## tetragonal PdCo4Zn5 (space group I41/amd, no. 141)
ML-DFT (r2SCAN) results
longitudinal sound velocity: 5.09 km/s

## monoclinic Bi5CuS8 (space group C2, no. 5)
ML-DFT (r2SCAN) results
longitudinal sound velocity: 3.12 km/s

## monoclinic Cs8CoNi5AgF22 (space group Cc, no. 9)
ML-r2SCAN+U results
longitudinal sound velocity: 3.71 km/s

## cubic CoRuO4 (space group Fm-3m, no. 225)
ML-DFT (r2SCAN) results
longitudinal sound velocity: 7.32 km/s

## monoclinic Al2V3FeNi6 (space group C2/m, no. 12)
ML-DFT (r2SCAN) results
longitudinal sound velocity: 6.30 km/s

## Sc6Pd5Ga (space group Cmmm)
ML-DFT (r2SCAN) results
longitudinal sound velocity: 4.97 km/s

## YCaGa3 (space group Cmcm)
ML-DFT (r2SCAN) results
longitudinal sound velocity: 5.02 km/s

## tetragonal U3AlReGe12 (space group P4/mmm, no. 123)
ML-DFT (r2SCAN) results
longitudinal sound velocity: 4.57 km/s

## orthorhombic ordered MgSb0.5P1.5 (space group Cmc21, no. 36)
ML-DFT (r2SCAN) results
longitudinal sound velocity: 5.61 km/s

## orthorhombic Ca4Rh3Cu (space group Pmm2, no. 25)
ML-DFT (r2SCAN) results
longitudinal sound velocity: 4.23 km/s

## tetragonal Sr6P3O2 (space group I4/mmm, no. 139)
ML-r2SCAN+rVV10 results
longitudinal sound velocity: 4.83 km/s

## cubic ScCuNi4 (space group F-43m, no. 216)
ML-DFT (r2SCAN) results
longitudinal sound velocity: 6.02 km/s

## tetragonal Ba5Si6Sb10Se4 (space group P42mc, no. 105)
ML-r2SCAN+rVV10 results
longitudinal sound velocity: 3.65 km/s

## hexagonal Cs3K2Ga5Cu5 (space group P63/mmc, no. 194)
ML-DFT (r2SCAN) results
longitudinal sound velocity: 2.80 km/s

## tetragonal Zr2Nb4CuIr2 (space group I4/mmm, no. 139)
ML-DFT (r2SCAN) results
longitudinal sound velocity: 5.12 km/s

## tetragonal Lu8Si7Ag7GePd (space group P4/mmm, no. 123)
ML-DFT (r2SCAN) results
longitudinal sound velocity: 4.41 km/s

## Sr3W2Mn (space group P4/mmm)
ML-DFT (r2SCAN) results
longitudinal sound velocity: 3.10 km/s

## orthorhombic Sr3MgRhPt2In2 (space group Amm2, no. 38)
ML-DFT (r2SCAN) results
longitudinal sound velocity: 3.50 km/s

## monoclinic Ba2GaVO6 (space group P21, no. 4)
ML-DFT (r2SCAN) results
longitudinal sound velocity: 4.49 km/s

## Cu2CdSbTe2Se2 (space group Fmm2)
ML-r2SCAN+rVV10 results
longitudinal sound velocity: 3.36 km/s

## rhombohedral La4Pd2AgGa (space group R-3m, no. 166)
ML-DFT (r2SCAN) results
longitudinal sound velocity: 3.29 km/s

## cubic Pd5Ga5Bi2 (space group F-43m, no. 216)
ML-DFT (r2SCAN) results
longitudinal sound velocity: 3.69 km/s

## orthorhombic Rb2PdS2 (space group Immm, no. 71)
ML-r2SCAN+rVV10 results
longitudinal sound velocity: 3.78 km/s

## orthorhombic BaBi4Ge3O13 (space group Cmm2, no. 35)
ML-DFT (r2SCAN) results
longitudinal sound velocity: 4.00 km/s

## TiRuCZn (space group F-43m)
ML-DFT (r2SCAN) results
longitudinal sound velocity: 6.54 km/s

## orthorhombic SmCo2Ga8 (space group Pbam, no. 55)
ML-DFT (r2SCAN) results
longitudinal sound velocity: 4.92 km/s

## monoclinic Nb2RuS7 (space group Cm, no. 8)
ML-DFT (r2SCAN) results
longitudinal sound velocity: 4.41 km/s

## monoclinic Y2Pt2Cu3 (space group C2/m, no. 12)
ML-DFT (r2SCAN) results
longitudinal sound velocity: 4.06 km/s

## tetragonal Hf7Zr5Zn7In3Ge14 (space group P-421m, no. 113)
ML-DFT (r2SCAN) results
longitudinal sound velocity: 4.82 km/s

## K5Th6Mg18Pa4In12 (space group P-3m1)
ML-r2SCAN+rVV10 results
longitudinal sound velocity: 3.48 km/s

## monoclinic Ca2Sc2Zn3Sn (space group Cc, no. 9)
ML-DFT (r2SCAN) results
longitudinal sound velocity: 4.72 km/s

## Co2VN3 (space group P-3m1)
ML-DFT (r2SCAN) results
longitudinal sound velocity: 7.98 km/s